# Properties predicted by machine learning for real and hypothetical materials

Within ML-HSE06, HgAlSeBr (P3m1, no. 156) is found to have a predicted energy band gap of 2.38 eV.

SrYMg4Cu2Pd (P2_1/m, no. 11) was studied in ML-r2SCAN, where its free-carrier plasma frequency equals 3.75 eV.

Within ML-r²SCAN+rVV10 with HSE06 band edges, Pd(001) on CuAlO2(01−12) (delafossite structure) is found to have an electron Schottky barrier of 2.07 eV.

Na2HVO4·H2O (P-1, no. 2) (at 300 K) was studied in ML-r2SCAN, where its phonon thermal conductivity of the isotopically pure crystal equals 1.59 W/m-K.

a-Zn–In–Hf–O (21.4 at.% Zn, 13.7 at.% In, 7.7 at.% Hf and 57.3 at.% O) was studied in ML-r²SCAN+rVV10 (remark: a learned potential made the glass), where its E-modulus equals 106 GPa.

Al0.0625Ga0.9375As0.5Sb0.5/GaAs0.5P0.5 on InP(001) was studied in ML-HSE06+SOC (remark: this method failed a lab check), where its VBM of Al0.0625Ga0.9375As0.5Sb0.5 relative to GaAs0.5P0.5 equals 0.28 eV.

Within ML-RPBE, a (101) slab of copper(I) phosphide (I4/mmm, no. 139) is found to have a nitrogen adsorption energy calculated with the RPBE functional of 1.34 eV.

Within ML-r²SCAN with HSE06 band edges, interstitial scandium in scandium pyrogermanate (Cmc2_1, no. 36) (in the growth that favours it most) (remark: further charges may be stable) is found to have a defect formation energy E^f for a mid-gap Fermi level of 2.74 eV.

the InS(010)/Ca4P2O(110) interface was studied in ML-r²SCAN+rVV10 with HSE06 band edges, where its VBM of InS relative to Ca4P2O equals -1.17 eV.

NaBaLaBr6 (P-31c, no. 163) was studied in ML-r²SCAN+rVV10, where its formation enthalpy equals -2.20 eV/atom.

a-Sr–B–O–N (31.8 at.% Sr, 15.7 at.% B, 46.7 at.% O and 5.8 at.% N) was studied in ML-r²SCAN+rVV10 (remark: a learned potential made the glass), where its formation energy E_f equals -2.83 eV/atom.

Y3In5CuRh5 (P2/m, no. 10) was studied in ML-r2SCAN, where its formation enthalpy equals -0.66 eV/atom.

Within ML-r2SCAN, amorphous SiO2/HfO2 with a dipole layer of Po oxide (remark: a learned potential made the glass; this method failed a lab check; the HfO2 is largely crystalline) is found to have a threshold voltage shift ΔVth of -0.844 V.

amorphous As24Si13Se63 was studied in an ML model of a learned potential, where its density equals 3.73 g/cm³.

The (100) surface of FeB4 (Pmmn) was studied in ML-r2SCAN, where its electron work function equals 5.19 eV.

Rh(001) on Li-terminated LiAlO2(101) (γ-LiAlO2 structure) was studied in ML-r²SCAN+rVV10 (remark: this method failed a lab check), where its work of interfacial separation per unit area equals 0.99 J/m^2.